Estimates from a network trained on simulations for known or invented materials.

amorphous N38W30H26O6 at 2.539 g/cm³ by ML-r2SCAN+rVV10 (remark: a learned potential made the glass) -> energy of formation from the elements -0.45 eV atom⁻¹
a-Zn$_{30}$Sn$_{9.7}$Ga$_{4.4}$O$_{55.9}$ by ML-r2SCAN+rVV10 (remark: a learned potential made the glass) -> energy of formation from the elements -1.66 eV atom⁻¹
amorphous Ti70B22Ag8 oxide by ML-r2SCAN+rVV10 (remark: a learned potential made the glass) -> energy of formation from the elements -3.01 eV atom⁻¹
a-Hf$_{21.1}$Ga$_{6.7}$Ta$_{5.7}$O$_{66.5}$ by ML-r2SCAN+rVV10 (remark: a learned potential made the glass) -> energy of formation from the elements -3.31 eV atom⁻¹